InSb3Te6 in Pm, no. 6 was studied in ML-r2SCAN+rVV10, where its formation enthalpy equals -0.18 eV/atom. A vacant O site (Va_O) in O9Sn4Sr in C2, no. 5 (growth conditions giving the lowest defect formation energy) was studied in ML-r2SCAN with HSE06 band edges (remark: further charges may be stable), where its defect formation energy at mid-gap equals -0.69 eV. the tetragonal MoO2 (100)/rhombohedral RbNdS2 (0001) interface was studied in ML-r2SCAN+rVV10 (remark: this method failed a lab check), where its work per unit area to separate the interface into two free surfaces equals 0.46 J/m2. Within ML-r2SCAN on a learned potential's paths, Cd migration by the vacancy mechanism in Cd4SeS3 in P-43m (charge: 2, path: the easiest) is found to have an activation energy for migration of 0.88 eV. a Co (0001) coating on Li3PO4 (110) was studied in ML-r2SCAN+rVV10 with HSE06 band edges, where its φBn equals 4.71 eV. Al5FeIrTe in P-42m, no. 111 was studied in ML-PBEsol, where its modulus of elasticity in shear equals 49 GPa. Within ML-r2SCAN+rVV10, an In (101) coating on ReB2 (10−10) (remark: this method failed a lab check) is found to have a reversible work per unit area to separate the interface into two free surfaces of 2.55 J/m2. Within ML-r2SCAN+rVV10, PbSi3Te4 in Cmmm, no. 65 is found to have a modulus of elasticity in shear of 37.0 GPa. Within ML-HSE06, AlMnO6Sm2 in P2_1/c, no. 14 is found to have a clamped-ion dielectric permittivity ε(∞) of 4.40. Within ML-r2SCAN+rVV10 with HSE06 band edges, cubic ScF3 (110) on top of cubic RbI (100) is found to have an Ev(film) - Ev(substrate) of -4.67 eV. Na2O13Ti6 in C2/m, no. 12 was studied in ML-r²SCAN, where its electronic contribution to the dielectric constant from r2SCAN equals 4.70. a RhHf/SiO2 gate stack was studied in ML-r²SCAN (remark: a learned potential made the glass), where its unrelaxed work of adhesion equals 2.13 J/m2. Within ML-HSE06+SOC, Si0.84375Ge0.15625/Si0.5625Ge0.4375 on In0.8125Ga0.1875P(001) (remark: this method failed a lab check) is found to have an Ec(second layer) - Ec(first layer) of 0.20 eV. Within ML-r²SCAN, Al2Co4Re3W3 (21-1) in Cm, no. 8 is found to have a work function φ of 4.76 eV. A Ga interstitial defect (Ga_i) in Li3N3Re in P2_1/c, no. 14 was studied in an ML model of the study of a defect (r2SCAN, against HSE06's band edges) (remark: further charges may be stable), where its formation energy of the defect with the Fermi level at mid-gap, under growth conditions that favour it equals 3.43 eV. Within ML-r²SCAN, MgZn2S4 in I41/amd is found to have a predicted electronic band gap of 0.70 eV. A Se-on-Te antisite defect (Se_Te) in Cd3SeTe2 in P3m1, no. 156 (growth conditions giving the lowest defect formation energy) was studied in ML-r2SCAN+rVV10 with HSE06 band edges (remark: further charges may be stable), where its defect formation energy at mid-gap equals -0.07 eV. A Cl-for-O substitution (Cl_O) in Cu2MnO4 in I4_1/a, no. 88 was studied in ML-HSE06 (remark: further charges may be stable), where its (+/0) defect level above the top of the valence band equals 1.41 eV. Li2GeO3 in C2/c was studied in ML-r²SCAN, where its static dielectric constant ε0 equals 15.0. Within ML-HSE06, a Ru-for-Nb substitution (Ru_Nb) in BiNbO4 in C2/c, no. 15 (remark: further charges may be stable) is found to have a (+/0) defect level above the top of the valence band of 0.86 eV. Within ML-r²SCAN, silicon magnesium titanium lanthanum oxynitride glass (Mg/(Si+Mg+Ti+La) = 0.15, Ti/(Si+Mg+Ti+La) = 0.14, La/(Si+Mg+Ti+La) = 0.08, N/(N+O) = 0.31) (remark: a learned potential made the glass) is found to have a formation energy per atom of -2.39 eV/atom. Hf2NZn (10-10) in P6_3/mmc, no. 194 was studied in ML-r²SCAN, where its surface energy γ equals 1.64 J/m2. Within ML-r²SCAN, Si (001) contacted by La3Se4 is found to have an interface energy E_int of 0.99 J/m2. a film of β-W (110) on tetragonal PbTiO3 (210) was studied in ML-r2SCAN+rVV10 with HSE06 band edges (remark: this method failed a lab check), where its φBn equals 0.50 eV.